Approximate values from a learned model for real and hypothetical materials

We ran ML-r2SCAN+rVV10 on the (001) facet of orthorhombic Bi2SeTe2 (Cmcm, #63) and found that its ionization potential is 5.4 eV.
When orthorhombic ordered Ge0.75Si0.25 (Pmma, #51) is calculated with ML-DFT (r2SCAN) (remark: without LO-TO splitting), the highest zone-center phonon frequency is 421 cm⁻¹.
When monoclinic Li6Mo6NdSe2 (Cm, #8) is calculated with ML-DFT (r2SCAN), the bulk modulus is 71 GPa.
When the YPb2–Si(001) interface, with Zr segregated at the interface is calculated with ML-r2SCAN with HSE06 band edges (remark: this method failed a lab check), the electron barrier is 0.2 eV.
We ran ML-DFT (r2SCAN) on tetragonal NiPSr5 (P4/mmm, #123) (remark: without LO-TO splitting) and found that its highest zone-center phonon frequency is 201 cm⁻¹.
We ran ML-DFT (r2SCAN) on the (113) facet of orthorhombic C2InTi4 (Cmcm, #63) and found that its surface energy is 1.9 J/m².
We ran ML-DFT (r2SCAN) on the Ag host with Na solute at T = 750 K and found that its free energy of segregation to grain boundaries is -0.2 eV.
When the (10-10) surface of Ba3Sr2Bi4Sb6Rh10 (P-3m1) is calculated with ML-DFT (r2SCAN), the surface energy is 0.8 J/m².
We ran ML-DFT (r2SCAN) on monoclinic Fe3O8Si3Zn2 (C2, #5) and found that its bulk modulus is 102 GPa.
When the (101) facet of tetragonal ordered Rb2SbI0.5BrCl4.5 (I-4m2, #119) is calculated with ML-DFT (r2SCAN), the surface energy is 0.1 J/m².
When ScBP2 (Pbam) is calculated with ML-DFT (r2SCAN), the resistivity at 300 K is 35 μΩ cm.
When O vacancy diffusion in pyrochlore O7Ru2Y2 (ion charge: -2, path: the easiest) is calculated with ML-HSE06 on a learned potential's paths, the migration barrier is 0.7 eV.
When the β-In0.5Ga1.5O3/β-Ga2O3 heterojunction, pseudomorphic on β-Al0.5Ga1.5O3(010) is calculated with an ML model of a dielectric-dependent hybrid with spin–orbit coupling (remark: this method failed a lab check), the hole barrier from the first layer into the second is 0.1 eV.
When Bi3O4F (P2/c) is calculated with ML-DFT (r2SCAN), the hole mass is 2.7 m_e.
We ran ML-r2SCAN and r2SCAN+rVV10 on tetragonal ordered CdSe0.8S0.2 (I-4, #82) and found that its static dielectric constant is 10.
When a dilute Cu impurity in body-centered cubic Nb is calculated with ML-DFT (r2SCAN), the heat of solution from its element is 0.5 eV.
We ran ML-DFT (r2SCAN) on the (01-18) surface of TlZn3GaO6 (R3m) (from the bulk band edges) and found that its ionization potential is 6.1 eV.
We ran ML-r2SCAN+rVV10 with HSE06 band edges on Be2C(111) (Fm-3m) with a CuAl(10-1) (C2/m) overlayer (remark: this method failed a lab check) and found that its electron barrier is 1.2 eV.
We ran ML-r2SCAN+rVV10 on P63/mmc Tm(10-10) on Fm-3m Al(111) (remark: this method failed a lab check) and found that its work of separation is 2.5 J/m².
We ran ML-r2SCAN with hybrid band edges on amorphous Al0.7Y0.3O1.5 on InGaAs2 (remark: a learned potential made the glass; this method failed a lab check) and found that its electron barrier is 3.0 eV.
We ran ML-DFT (r2SCAN) on triclinic C22H24N4O10 (P-1, #2) and found that its mean electron effective mass is 7 electron masses.
We ran ML-DFT (r2SCAN) on monoclinic In3La26Mg7Y4 (P2/m, #10) and found that its plasma frequency is 1.6 eV.
When F-43m InP(110) on Pnma GeSe(100) is calculated with ML-r2SCAN+rVV10 with HSE06 band edges, the valence offset (film less substrate) is -0.4 eV.
When triclinic Co3O8Zn2 (P1, #1) is calculated with ML-r2SCAN+U, the bulk modulus is 166 GPa.